- Sb<sub>2</sub>Te<sub>3</sub>(0001) (R-3m)/ZnSe(110) (F-43m) interface: ML-r²SCAN+rVV10 with HSE06 band edges VBO (film − the substrate) 1.20 eV
- amorphous As50Ta50 oxide: an ML model of a learned potential mass per unit volume 5.15 g/cc